orthorhombic AlLaCaO4 (space group Cmcm) / ML-DFT (r2SCAN) / estimated change in band gap per unit volumetric strain: 0.90 eV
monoclinic TcCdO4Cl (space group C2/m) / ML-DFT (r2SCAN) / estimated change in band gap per unit volumetric strain: 0.24 eV
orthorhombic B6H4N2O7 (space group Cmc21) / ML-r2SCAN+rVV10 / estimated change in band gap per unit volumetric strain: -3.86 eV
tetragonal IrF4 (space group I41/amd) / ML-DFT (r2SCAN) / estimated change in band gap per unit volumetric strain: 0.16 eV
anti-Ruddlesden-Popper Bi2Ba4O / ML-r2SCAN+rVV10 / estimated change in band gap per unit volumetric strain: 1.68 eV
tetragonal Ti3Tl2O8 (space group P4bm) / ML-r2SCAN+U / estimated change in band gap per unit volumetric strain: 0.62 eV
monoclinic C6H6F2KNO3S (space group P21/c) / ML-r2SCAN+rVV10 / estimated change in band gap per unit volumetric strain: 0.49 eV